Source of all values: a machine-learned model estimating the named method's output, not calculations or measurements. Some random noise has been added.

Note that the ML-predicted HSE06 neutral-state binding energy for a single Se atom replacing P paired with interstitial Au at nearest-neighbour distance in InP (F-43m) is 1.0 eV.
Estimated pair binding energy (energy of the isolated neutral defects minus that of the neutral pair) for the Sb-on-Al substitution immediately neighbouring the F-on-O substitution in Al2O3 (C2/m) (ML-predicted HSE06): 1.0 eV.
Property: relaxed work of separation (cost per unit area of detaching the film, with the impurity on the more favourable face); system: NiAl(110)/CoSi2(111) (fluorite structure) with a sheet density of 1.0e15 S atoms per cm² between film and substrate (remark: this method has passed no lab check, and failed one on pairs that react); ML-predicted r2SCAN+rVV10 value: 1.3 J/m².
The table lists the ML-predicted r2SCAN+rVV10 work of separation after relaxation for Na(110) in contact with Ru-ended RuSi(111) (caesium chloride structure) across an interface containing 10.9 N atoms per square nanometre (remark: this method has passed no lab check, and failed one on pairs that react) as about 1.5 J/m2.
The segregation energy (minimum dopant energy over interface sites minus its energy within the semiconductor) obtained with ML-predicted r2SCAN for a single Al atom replacing Si placed at the NbGe2-on-Si(111) interface (remark: an idealized interface) is about -0.96 eV.
ML-predicted HSE06 | W at an interstitial site trapped by a vacancy whose nearest neighbours include four Zn in silicon | interstitial trapping energy (energy before capture minus energy after, neutral charge states throughout) | 1.52 eV
The value we adopt for the ML-predicted HSE06 neutral-pair binding energy (positive when the pair is more stable than its separate neutral parts) of the O-on-Mo substitution and an extra Hf atom on the monolayer side by side in monolayer MoTe2 is 3.67 eV.
Turning to rock salt-type MgO(110) covered first with O at a coverage of 0.55 ML and then with Ta(110) (remark: this method failed a lab check: a work of adhesion's change between two substrates), the ML-predicted r2SCAN+rVV10 relaxed work of adhesion amounts to 1.9 J/m2.
The ML-predicted HSE06 pair binding energy (energy of the isolated neutral defects minus that of the neutral pair) for Ag substituting for Si next to an extra C atom between lattice sites in Si3N4 is 5.8 eV.
